{"formula": "Ba3Pd2P3", "sg": "Cmcm", "xc": "ML-r2SCAN+rVV10", "second-order elastic constant C33 [GPa]": 100}
{"formula": "TiIr8", "sg": "I4/mmm", "xc": "ML-r2SCAN meta-GGA", "second-order elastic constant C33 [GPa]": 533}
{"formula": "Mn2V9Ga3Mo6C16", "sg": "Fmm2", "xc": "ML-r2SCAN meta-GGA", "second-order elastic constant C33 [GPa]": 437}
{"formula": "ordered Ba0.5Sr0.5LaIn4Mo2", "sg": "R-3m", "xc": "ML-r2SCAN meta-GGA", "second-order elastic constant C33 [GPa]": 116}
{"formula": "Ca11ZnInBi2Ir5", "sg": "P3m1", "xc": "ML-r2SCAN meta-GGA", "second-order elastic constant C33 [GPa]": 67}
{"formula": "B2S3", "sg": "Cm", "xc": "ML-r2SCAN+rVV10", "second-order elastic constant C33 [GPa]": 61}
{"formula": "Tb5SnTe5", "sg": "C2/m", "xc": "ML-r2SCAN+rVV10", "second-order elastic constant C33 [GPa]": 115}
{"formula": "Zn2Pt3O8", "sg": "C2/m", "xc": "ML-r2SCAN meta-GGA", "second-order elastic constant C33 [GPa]": 260}
{"formula": "YTi3S4", "sg": "P63/mmc", "xc": "ML-r2SCAN meta-GGA", "second-order elastic constant C33 [GPa]": 214}
{"formula": "Y5AgIr6", "sg": "Immm", "xc": "ML-r2SCAN meta-GGA", "second-order elastic constant C33 [GPa]": 218}
{"formula": "MgB3O4(OH)3", "sg": "P21/c", "xc": "ML-r2SCAN meta-GGA", "second-order elastic constant C33 [GPa]": 119}
{"formula": "Y3Lu9Al6CuBi3Ir2", "sg": "I4mm", "xc": "ML-r2SCAN meta-GGA", "second-order elastic constant C33 [GPa]": 125}
{"formula": "Pd6CuTe", "sg": "C2/m", "xc": "ML-r2SCAN meta-GGA", "second-order elastic constant C33 [GPa]": 214}
{"formula": "Ba3Na2Ta2WO12", "sg": "P-1", "xc": "ML-r2SCAN meta-GGA", "second-order elastic constant C33 [GPa]": 179}
{"formula": "Sc8MnCu2", "sg": "C2/m", "xc": "ML-r2SCAN meta-GGA", "second-order elastic constant C33 [GPa]": 110}
{"formula": "TaMnRh6", "sg": "P4/mmm", "xc": "ML-r2SCAN meta-GGA", "second-order elastic constant C33 [GPa]": 369}
{"formula": "TiAgZn", "sg": "P63/mmc", "xc": "ML-r2SCAN meta-GGA", "second-order elastic constant C33 [GPa]": 179}
{"formula": "NaAc(CN2)2", "sg": "P-1", "xc": "ML-r2SCAN meta-GGA", "second-order elastic constant C33 [GPa]": 115}
{"formula": "Ca2IrZn3", "sg": "Cmmm", "xc": "ML-r2SCAN meta-GGA", "second-order elastic constant C33 [GPa]": 104}
{"formula": "InSn4V", "sg": "C2/m", "xc": "ML-r2SCAN meta-GGA", "second-order elastic constant C33 [GPa]": 87}
{"formula": "Ti6V2Cd32Bi3As", "sg": "C2/m", "xc": "ML-r2SCAN meta-GGA", "second-order elastic constant C33 [GPa]": 99}
{"formula": "Sc2Au3Al2", "sg": "Cmcm", "xc": "ML-r2SCAN meta-GGA", "second-order elastic constant C33 [GPa]": 162}
{"formula": "tricadmium silicate", "sg": "Pmmn", "xc": "ML-r2SCAN and HSE06", "second-order elastic constant C33 [GPa]": 188}
{"formula": "Ba2CuTe3", "sg": "P-3", "xc": "ML-r2SCAN meta-GGA", "second-order elastic constant C33 [GPa]": 52}